Estimated by a model fitted to DFT

| Formula | Symmetry | Case | Method | Result |
|---|---|---|---|---|
| 3C-carborundum | - | Cl–Bi complex (Cl_{C}–Bi_{Si}) | ML-HSE06 hybrid DFT | binding energy (EF at midgap, > 0 is attractive) -0.75 eV |
| monoclinic HfO2 | P21/c | C on O's site next to Mo on Hf's site | surrogate HSE06 hybrid DFT | binding energy (C_{O}⁻² + Mo_{Hf}⁺¹ -> (C_{O}-Mo_{Hf})⁻¹, > 0 is attractive) 2 eV |